Calculated results with some random noise added

diamond cubic Si (Fd-3m), nearest-neighbour configuration of a single S atom replacing Si and one Ni atom in an interstitial position
functional: approximate HSE06
charge-neutral pair binding energy: 0.72 eV

α-Al2O3, substitutional carbon on the oxygen sublattice next to a Zr_Al substitution
functional: approximate HSE06
stabilization energy of the pair in C_O(+1) + Zr_Al(+1) → C_O–Zr_Al(+2): -0.02 eV

m-ZrO2, magnesium in place of one zirconium atom next to tantalum on the zirconium site
functional: approximate HSE06
remark: the host may rearrange around Mg_Zr–Ta_Zr(+1)
binding energy (positive if they attract) (Mg_Zr(0) + Ta_Zr(+1) → Mg_Zr–Ta_Zr(+1)): 0.05 eV

wurtzite AlN (P63mc), magnesium atom occupying an aluminum site paired with zirconium at an aluminum site
functional: approximate HSE06
E_B (neutral): 4.4 eV

monoclinic HfO2 (P21/c), calcium atom occupying a hafnium site next to tantalum on the hafnium site
functional: approximate HSE06
complex binding energy, Ca_Hf(-2) + Ta_Hf(-1) → Ca_Hf–Ta_Hf(-3): -0.27 eV

β-Ga2O3, Cl_O substitution paired with substitutional N on the O sublattice
functional: approximate HSE06
complex binding energy, Cl_O(+1) + N_O(+1) → Cl_O–N_O(+2): -0.76 eV

InGaZnO4 (P2/m), Sn in place of one Ga atom paired with the Ga vacancy, an ordered alloy
functional: approximate HSE06
remark: the host may rearrange around v_Ga(0); v_Ga can rearrange into a lower defect
E_B (neutral): 1.71 eV

zinc-blende GaAs, single As vacancy in the first coordination shell of substitutional Se on the As site
functional: approximate HSE06
remark: the host may rearrange around Se_As–v_As(0); Se_As–v_As can rearrange into a lower defect; v_As can rearrange into a lower defect
binding energy (positive if they attract) (between neutral defects): 1.26 eV

zinc-blende InP, substitutional Zn on the In site next to Sn occupying one In site
functional: approximate HSE06
binding energy when E_F lies at the valence band's top: 0.44 eV

4H-SiC (P63mc), substitutional Be on the Si sublattice paired with a Ti_Si substitution
functional: approximate HSE06
equilibrium binding energy at the conduction band's bottom: 0.06 eV

wurtzite ZnO (P63mc), Ag-on-Zn substitution with a single Al atom replacing Zn as its nearest neighbour
functional: approximate HSE06
pair binding energy (Ag_Zn(-1) + Al_Zn(+1) → Ag_Zn–Al_Zn(0)): 0.51 eV